The following values are all machine-learning estimates of the named functional's results, rather than calculations or measurements. Some random noise has been added.

In the ML-estimated HSE06 description of an extra Mn atom between lattice sites next to substitutional B on the Ga site in GaSb, the neutral complex binding energy is 1.4 eV.
For a defect pair in θ-Al2O3 with the Ag interstitial next to a single O interstitial, we find the ML-estimated HSE06 pair binding energy (neutral charge states, negative if unbound) to be 2.59 eV.
ML-estimated HSE06 defect binding energy (pair and separate parts all uncharged, positive means bound) for a complex of a single O vacancy and the Be-on-La substitution at nearest-neighbour separation in rhombohedral LaAlO3: 3.88 eV.
For reference, the ML-estimated HSE06 association energy (energy released on pairing, with all species neutral) for the nearest-neighbour pair of the Zr_Ti substitutional defect and the Ni-on-Ti substitution in SrTiO3 (I4/mcm) is about 0.16 eV.
[ML-estimated HSE06] The association energy (energy released on pairing, with all species neutral) for a defect pair in zircon, ZrSiO4 with an extra N atom between lattice sites next to interstitial Cl is about 3.4 eV.
